Q: What does ML-DD-RSH-CAM give for a V$_{Cl}$ center in orthorhombic BeCl$_{2}$ (Ibam) (remark: further charges may be stable)?
A: The ε(−/0) − E$_{v}$ is 7.34 eV.

Task: estimate the ML-r2SCAN with HSE06 band edges result for a Ga$_{Si}$ center in tetragonal SiS$_{2}$ (I$\bar{4}$2d) (remark: further charges may be stable).
Answer: ε(−/0) − E$_{v}$ 0.94 eV